* HfNi2Ga on top of 3C-SiC(001): ML-r2SCAN with HSE06 band edges (remark: this method failed a lab check) electron barrier 0.61 eV
* monoclinic Ca3NCl3 (P2_1/m): ML-r2SCAN+rVV10 estimated band gap 2.96 eV
* double perovskite Ca3WO6(10-1)/orthorhombic Na2PtO2(001), coincidence cell 2: ML-r2SCAN+rVV10 with HSE06 band edges valence offset (film less substrate) -2.04 eV
* glassy SnO2–In2O3–Al2O3 (75 mol% SnO2, 17.5 mol% In2O3, 7.5 mol% Al2O3): ML-r2SCAN+rVV10 (remark: a learned potential made the glass) Young's modulus 126 GPa
* amorphous In34Hf26Sn25W15 oxide: ML-r2SCAN meta-GGA (remark: a learned potential made the glass) static dielectric constant 16.1
* a-Si0.8Ta0.2O2.1 on InGaAs2: ML-r2SCAN with hybrid band edges (remark: a learned potential made the glass; this method failed a lab check) electron barrier 3.50 eV
* orthorhombic Er2GeO (Cmcm): ML-r2SCAN+rVV10 bulk modulus 105 GPa
* Ca (Im-3m), dilute Sn solute: ML-r2SCAN meta-GGA heat of solution from its element -1.38 eV
* amorphous As35Sb4Si3Se50Te8: ML-r2SCAN+D3 (remark: a learned potential made the glass) formation energy -0.05 eV/atom
* (1 1 0) cubic intermetallic VTa3 surface (Pm-3m): ML-r2SCAN meta-GGA surface energy 2.66 J/m²
* B in the Rh matrix (T = 600 K): ML-r2SCAN meta-GGA free energy of segregation to grain boundaries -1.18 eV
* monoclinic Ge2As2S7 (C2): ML-r2SCAN meta-GGA hole mass 2.03 m_e
* interface of PbHf0.25Sn0.75O3 with BaSn0.5Ge0.5O3, pseudomorphic on AgTa0.25Nb0.75O3(001): an ML model of a dielectric-dependent hybrid + spin-orbit coupling (remark: this method failed a lab check) hole barrier from the first layer into the second 0.80 eV
* (11-22) hexagonal intermetallic RuW surface (P6_3/mmc): ML-r2SCAN meta-GGA work function 4.58 eV
* Fddd TiGe2(111) on Pm-3m ScF3(100): ML-r2SCAN+rVV10 with HSE06 band edges (remark: this method failed a lab check) electron barrier 1.99 eV
* tetragonal intermetallic Y2Co15Ni2 (I4/mmm): ML-r2SCAN meta-GGA formation energy -0.08 eV per atom